Estimated by a model fitted to DFT

Crystal	Symmetry	Case	Theory	Result
alpha-Al2O3	R-3c	Sn substituting for Al beside Ca on the Al site	estimated HSE06	binding energy (positive if they attract) (Ca_Al(-1) + Sn_Al(-1) → Ca_Al–Sn_Al(-2)) -0.17 eV
4H-SiC	P63mc	boron at a carbon site paired with an extra, interstitial chlorine atom	ML-HSE06	binding energy (positive if they attract) (B_C(-1) + Cl_i(+1) → B_C–Cl_i(0)) 1.45 eV
monoclinic HfO2	-	Ag_Hf-P_Hf complex	ML-estimated HSE06	binding energy of the -6 complex -1.05 eV
rutile TiO2	P42/mnm	Ba_Ti-Mn_Ti pair	estimated HSE06	binding energy (positive if they attract) (between neutral defects) 0.36 eV
silicon-I	-	substitutional barium impurity neighboring a vanadium interstitial	ML-estimated HSE06	complex binding energy for Fermi energy at the valence band edge (isolated defects minus complex) 0.54 eV